Cu2In6Cr8Se5S16 (space group P-3m1), evaluated at temperature T = 300 K; ML-r2SCAN; phonon thermal conductivity of the isotopically pure crystal: 4 W/(m K)
Be3Al2P4 (space group P63/mmc), N on P's site; an ML model of the study of a defect (r2SCAN, against HSE06's band edges) (remark: further charges may be stable); E_form (mid-gap Fermi level, growth conditions favoring the defect): 1.5 eV
Sr8P5 (space group Fmm2); ML-r2SCAN; estimated band gap Eg: 0.0 eV
β-RbMnCl3·2H2O; ML-r2SCAN+U; B0: 19 GPa